# Approximate values from a learned model

monoclinic Mg2V2O7 in C2/c, #15, interchange of one V atom and one Mg atom, charge: 0 / ML-r2SCAN / close anti-site pair energy 2.87 eV
cubic V3Ni20B6 in Fm-3m, #225, interchange of one Ni atom and one V atom, charge: 0 / ML-r2SCAN / close anti-site pair energy 0.89 eV